Machine-learning estimates, not calculations

1. SiC (carborundum) [F-43m, cubic], vacancy-assisted diffusion of substitutional Mn on Si sites, 3C, 1+ charge state: estimated DFT-r2SCAN migration barrier 5.78 eV